At the ML-r2SCAN level, calcium platinum carbide (Ca<sub>2</sub>Pt<sub>6</sub>C) (Fm-3m, No. 225) shows a permittivity at 633 nm (ε2) of 24.3.
According to ML-r2SCAN, intermetallic Pt<sub>3</sub>VBi<sub>2</sub> (Cmcm, No. 63) has a permittivity at 633 nm (ε2) of 26.3.
At the ML-r2SCAN level, Nd3MnBi5 (P63/mcm) shows a permittivity at 633 nm (ε2) of 22.7.
At the ML-r2SCAN level, niobium iron carbide (NbFe<sub>2</sub>C<sub>2</sub>) (P-3m1, No. 164) shows a permittivity at 633 nm (ε2) of 22.4.
At the ML-r2SCAN level, intermetallic GaW<sub>4</sub>Cr (P4/mmm, No. 123) shows a permittivity at 633 nm (ε2) of 29.2.
According to ML-r2SCAN, Cu<sub>12</sub>Zn<sub>4</sub>MgY<sub>3</sub>Ca (R3m, No. 160) has a permittivity at 633 nm (ε2) of 11.2.
At the ML-r2SCAN level, TaPd5Ag2 (Pbam) shows a permittivity at 633 nm (ε2) of 34.4.
At the ML-r2SCAN+rVV10 level, Y12Bi4Sb2Pt3Se3 (P1) shows a permittivity at 633 nm (ε2) of 8.9.
According to ML-r2SCAN, intermetallic InGa<sub>5</sub> (Cmmm, No. 65) has a permittivity at 633 nm (ε2) of 22.0.
At the ML-r2SCAN level, Nb2O3F3 (R-3m) shows a permittivity at 633 nm (ε2) of 0.3.
At the ML-r2SCAN level, intermetallic AuInCu<sub>2</sub> (R3m, No. 160) shows a permittivity at 633 nm (ε2) of 10.9.
At the ML-r2SCAN level, intermetallic YMgPdGa (F-43m, No. 216) shows a permittivity at 633 nm (ε2) of 7.5.
At the ML-r2SCAN level, Tb<sub>4</sub>HgP<sub>4</sub>Pd<sub>7</sub> (C2/m, No. 12) shows a permittivity at 633 nm (ε2) of 14.9.
According to ML-r2SCAN, YTiGeSi (P-3m1, No. 164) has a permittivity at 633 nm (ε2) of 17.9.
At the ML-r2SCAN+rVV10 level, strontium tin arsenide (SrSn<sub>2</sub>As<sub>2</sub>) (P3m1, No. 156) shows a permittivity at 633 nm (ε2) of 10.2.
According to ML-r2SCAN, intermetallic AuRhInGa (R3m, No. 160) has a permittivity at 633 nm (ε2) of 14.6.